Mn<sub>3</sub>BiAu<sub>2</sub>S<sub>8</sub> (P3m1, trigonal) by ML-r2SCAN meta-GGA → longitudinal sound speed 3.7 km/s
RbTlCrGeBr<sub>6</sub> (I4/m, tetragonal) by ML-r²SCAN+rVV10 → magnetisation 0.15 T
ZrNbC (Pnma, orthorhombic) by ML-r²SCAN+rVV10 → net magnetic moment 0.00 μB/atom
MgTi<sub>2</sub>Te<sub>3</sub> (P6<sub>3</sub>/mmc, hexagonal) by ML-r2SCAN meta-GGA → net magnetic moment 0.00 μB/atom
Sr<sub>5</sub>In<sub>4</sub>Al (P4/mmm, tetragonal) by ML-r2SCAN meta-GGA → lowest plasma frequency 4.8 eV
IrAsTe (P2<sub>1</sub>/c, monoclinic) by ML-r2SCAN meta-GGA → gap slope with pressure 13 meV/GPa
Mo<sub>2</sub>MnIr (Pmmm, orthorhombic) by ML-r2SCAN meta-GGA → interband ε2 (2 eV) 36
KWOCl<sub>4</sub> (C2/m, monoclinic) by ML-r²SCAN+rVV10 → predicted least direct gap 1.2 eV
Zn<sub>4</sub>Al<sub>2</sub>O<sub>7</sub> (P6<sub>3</sub>/mmc, hexagonal) by ML-r2SCAN meta-GGA → net magnetic moment 0.00 μB/atom
La<sub>7</sub>Al<sub>8</sub>FeP<sub>2</sub>Pd (P-3, trigonal) by ML-r2SCAN meta-GGA → universal anisotropy index 0.5
Zn<sub>5</sub>Ni<sub>4</sub> (I4/mmm, tetragonal) by ML-r2SCAN meta-GGA → resistivity times mean free path along best axis 9 ×10⁻¹⁶ Ω m²
CaPt<sub>2</sub>Zn<sub>5</sub> (Fmm2, orthorhombic) by ML-r2SCAN meta-GGA → resistivity times mean free path along best axis 11 ×10⁻¹⁶ Ω m²
Li<sub>2</sub>Ca<sub>3</sub>ThS<sub>6</sub> (C2/m, monoclinic) by ML-r²SCAN+rVV10 shifted to the HSE06 gap → predicted onset above band gap 0.60 eV
LuAl<sub>3</sub>O<sub>6</sub> (P4<sub>2</sub>/nmc, tetragonal) by ML-r2SCAN meta-GGA → strongest infrared line's intensity 1649 km/mol
PtP<sub>3</sub> (R-3m, rhombohedral) by ML-r2SCAN meta-GGA → absorption of a small sphere in water (700 to 1350 nm) 7.9 μm²/μm³
SrU(AsO<sub>4</sub>)<sub>2</sub> (R-3, rhombohedral) by ML-r²SCAN+U shifted to the HSE06 gap → birefringence at 589 nm 0.04